# Values estimated by a neural network for known or invented materials

## Pd3Sn on top of 6H-SiC(000-1)
ML-r2SCAN with HSE06 band edges results
remark: this method failed a lab check
p-SBH: 2.02 eV